Surrogate-model predictions

formula  space group  system  theory  complex binding energy, La_Al(0) + Li_Al(0) → La_Al–Li_Al(0) [eV]
wurtzite AlN  P63mc  La_Al-Li_Al pair  ML-predicted HSE06  0.86